Learned estimates of DFT results for known or invented materials.

Within ML-HSE, melt-quenched amorphous Te73Sb19As8 (remark: a learned potential made the glass) is found to have an estimated bandgap without tail states of 1.1 eV.
melt-quenched amorphous Si0.47Sr0.31Ta0.22O1.24N0.37 was studied in ML-r²SCAN (remark: a learned potential made the glass), where its estimated E_gap (incl. tail states) equals 3.0 eV.
Within ML-HSE, melt-quenched amorphous SiO2-MgO (molar ratio 88:12) (remark: a learned potential made the glass) is found to have an estimated E_gap (incl. tail states) of 5.8 eV.
amorphous Ge38Ga9Se53 was studied in ML-HSE (remark: a learned potential made the glass), where its estimated bandgap without tail states equals 2.0 eV.
Within ML-HSE, melt-quenched amorphous Sr0.38Si0.33Ti0.29O0.93N0.46 (remark: a learned potential made the glass) is found to have an estimated E_gap (incl. tail states) of 3.5 eV.
Within ML-HSE, melt-quenched amorphous Ge0.65Ta0.25Al0.1O1.04N0.69 (remark: a learned potential made the glass) is found to have an estimated E_gap (incl. tail states) of 3.4 eV.
Within ML-HSE, melt-quenched amorphous As57Ge25Te18 (remark: a learned potential made the glass) is found to have an estimated bandgap without tail states of 1.5 eV.
Within ML-r²SCAN, melt-quenched amorphous Ge0.68La0.23Ti0.09ON0.59 (remark: a learned potential made the glass) is found to have an estimated E_gap (incl. tail states) of 2.5 eV.
Within ML-HSE, melt-quenched amorphous SiO2-Al2O3-Sc2O3-Y2O3 (molar ratio 56.1:20.1:18:5.8) (remark: a learned potential made the glass) is found to have an estimated E_gap (incl. tail states) of 5.6 eV.
melt-quenched amorphous Se65Te14As12Ge9 was studied in ML-HSE (remark: a learned potential made the glass), where its estimated bandgap without tail states equals 2.0 eV.
amorphous Ta48Sb32Y20 oxynitride with 23% N was studied in ML-r²SCAN (remark: a learned potential made the glass), where its estimated E_gap (incl. tail states) equals 2.7 eV.
Within ML-r2SCAN+D3, melt-quenched amorphous Se43Ge27Sb21Si9 (remark: a learned potential made the glass) is found to have an estimated bandgap without tail states of 1.3 eV.
amorphous Sb41Te7S31Se21 was studied in ML-HSE (remark: a learned potential made the glass), where its estimated bandgap without tail states equals 1.9 eV.
Within ML-HSE, melt-quenched amorphous Al2O3-SiO2-La2O3 (molar ratio 52.7:45:2.3) (remark: a learned potential made the glass) is found to have an estimated E_gap (incl. tail states) of 5.5 eV.
Within ML-r2SCAN+D3, melt-quenched amorphous Se53Te29As18 (remark: a learned potential made the glass) is found to have an estimated bandgap without tail states of 1.3 eV.
melt-quenched amorphous Se50Ge39Si11 was studied in ML-HSE (remark: a learned potential made the glass), where its estimated bandgap without tail states equals 1.9 eV.
melt-quenched amorphous Se45Ge40As15 was studied in ML-r2SCAN+D3 (remark: a learned potential made the glass), where its estimated bandgap without tail states equals 1.4 eV.
Within ML-r²SCAN, melt-quenched amorphous SiO2-CaO-La2O3 (molar ratio 66.3:28.4:5.3) (remark: a learned potential made the glass) is found to have an estimated E_gap (incl. tail states) of 4.4 eV.
amorphous Sb34Ge17S49 was studied in ML-HSE (remark: a learned potential made the glass), where its estimated bandgap without tail states equals 1.9 eV.
Within ML-HSE, melt-quenched amorphous Al2O3-La2O3-Y2O3-SiO2 (molar ratio 81.4:10.8:3.9:3.9) (remark: a learned potential made the glass) is found to have an estimated E_gap (incl. tail states) of 5.3 eV.
melt-quenched amorphous Al2O3-SiO2-Ta2O5 (molar ratio 34:61.1:4.9) was studied in ML-HSE (remark: a learned potential made the glass), where its estimated E_gap (incl. tail states) equals 5.4 eV.
Within ML-r2SCAN+D3, melt-quenched amorphous Se76Ge13As11 (remark: a learned potential made the glass) is found to have an estimated bandgap without tail states of 1.7 eV.
Within ML-r²SCAN, melt-quenched amorphous Si0.45Al0.45Ta0.1O1.52N0.21 (remark: a learned potential made the glass) is found to have an estimated E_gap (incl. tail states) of 3.4 eV.
melt-quenched amorphous Sr0.64Si0.36O1.04N0.21 was studied in ML-r²SCAN (remark: a learned potential made the glass), where its estimated E_gap (incl. tail states) equals 2.7 eV.